Estimated by a model fitted to DFT

Task: estimate the ML-predicted HSE06 result for the C_O-Re_Hf complex in HfZrO4 (Pc) (an ordered alloy).
Answer: binding energy (positive if they attract) (C_O(-2) + Re_Hf(-1) → C_O–Re_Hf(-3)) 0.46 eV

Q: What does estimated HSE06 give for the first-neighbour pair formed by the La_Ge substitutional defect and a single Ag atom replacing Ge in rutile GeO2?
A: The binding energy of the complex formed via Ag_Ge(-2) + La_Ge(-1) → Ag_Ge–La_Ge(-3) is -0.14 eV.

Task: estimate the surrogate HSE06 result for a nearest-neighbor pair of substitutional sulfur on the oxygen sublattice and molybdenum at an aluminum site in theta-Al2O3.
Answer: charge-neutral pair binding energy 0.5 eV

Task: estimate the ML-estimated HSE06 result for the Ag_Sc-Mg_Sc pair in bixbyite Sc2O3.
Answer: binding energy evaluated at the conduction band's bottom -0.36 eV

Task: estimate the ML-estimated HSE06 result for interstitial Co next to interstitial H in 2H-MoS2 (P63/mmc).
Answer: binding energy of the pair in charge state 0 1.03 eV

Task: estimate the estimated HSE06 result for P on C's site next to a vacancy of Si in 3C-SiC.
Answer: binding energy (positive if they attract) (P_C(+1) + v_Si(-1) + e⁻ → P_C–v_Si(-1)) 2.92 eV

Task: estimate the ML-estimated HSE06 result for a complex of O substituting for Si and the In_Si substitutional defect at nearest-neighbour separation in silicon.
Answer: energy gain upon In_Si(-1) + O_Si(+2) → In_Si–O_Si(+1) 2.22 eV

Q: What does ML-estimated HSE06 give for I at a site normally held by As and a single Fe atom replacing Ga on neighbouring sites in zinc-blende GaAs?
A: The binding energy (positive if they attract) (Fe_Ga(-1) + I_As(+2) → Fe_Ga–I_As(+1)) is 1 eV.

Q: What does ML-HSE06 give for a nearest-neighbor pair of substitutional silicon on the oxygen sublattice and arsenic at a hafnium site in monoclinic HfO2 (P21/c)?
A: The binding energy, neutral complex from neutral partners is 2.99 eV.

Task: estimate the ML-HSE06 result for As at an O site next to Sc on the Mg site in rock-salt MgO.
Answer: binding energy for As_O(+1) + Sc_Mg(+1) → As_O–Sc_Mg(+2) -0.3 eV

Q: What does ML-HSE06 give for Ga occupying one Al site and the Sn_Al substitutional defect on neighbouring sites in wurtzite AlN?
A: The charge-neutral pair binding energy is 0.01 eV.

Task: estimate the surrogate HSE06 result for a Cl_O substitution beside Al substituting for Si in orthorhombic Si2N2O.
Answer: fixed-charge binding energy (q = -2) -0.39 eV